Machine-learning estimates for known or invented materials

hafnium monoboride(100) surface in Pnma / ML-RPBE / CO adsorption energy using the revised PBE functional of Hammer, Hansen and Nørskov: -2.70 eV